formula	functional	remark	result
glassy Al0.79Si0.21O0.888N0.478	ML-r2SCAN	a learned potential made the glass	predicted gap with tail states 3.18 eV
junction between Ba0.5Sr0.5ZrO3 and La0.5Bi0.5LuO3, (001) orientation, at the in-plane lattice constant of Ba0.5Sr0.5ZrO3	an ML model of a dielectric-dependent hybrid with spin–orbit coupling	this method failed a lab check	hole barrier from the first layer into the second -1.23 eV